Rough figures, taken from calculations and perturbed at random

Within approximate r2SCAN, interstitial Ti diffusion in polar orthorhombic HfO$_2$ (2+ charge state, unpaired electrons: 2) (remark: r2SCAN's barrier changed by +0.40 eV from the smaller supercell to the larger, so it may not be converged in the cell's size; If the spin changes on the way, to 0 unpaired electrons, the barrier in r2SCAN could be as low as 2.57 eV) is found to have a migration barrier (along [0 0 1]) of 2.68 eV.

Within approximate HSE06, Ca on Al's site next to Si on Al's site in alpha-Al2O3 in R-3c is found to have a transition level below conduction band (+2/+1) of 7.68 eV.